These calculated values have been blurred a little, so none is exact.

We report the approximate r2SCAN meta-GGA (2+/1+) defect level above the top of the valence band for F on C's site next to a vacancy of Si in 4H-SiC (P63mc) as 0.60 eV.
The predicted (2-/3-) defect level above the top of the valence band for a vacant gallium site next to a substitutional aluminum impurity at the gallium site in InGaZnO₄ (P2/m, alloy in an ordered configuration) (remark: Al_Ga–v_Ga can rearrange into a lower defect), using approximate r2SCAN meta-GGA, is about 1.18 eV.
Within the approximate PBE0 approximation, the (2-/4-) defect level above the top of the valence band for a substitutional tin impurity at the hafnium site next to a substitutional carbon impurity at the oxygen site in m-HfO₂ (remark: some electrons of C_O–Sn_Hf(-4) may be the host's own) takes the value 5.99 eV.
When a substitutional chlorine impurity at the carbon site next to a carbon antisite on the silicon site in 4H-SiC (P6₃mc) (remark: C_Si–Cl_C can rearrange into a lower defect) is treated with approximate r2SCAN meta-GGA, the (2+/1+) defect level above the top of the valence band is about 1.79 eV.
At the approximate PBE0 level, the (0/2-) defect level above the top of the valence band for Cl on O's site next to interstitial H in α-Al2O3 (R-3c) (remark: at or just beyond a band edge in HSE06) is 8.4 eV.
